Crystal; Space group; Functional; High-frequency relative permittivity
GeV2O7; C2/c; ML-DFT-HSE06; 4.87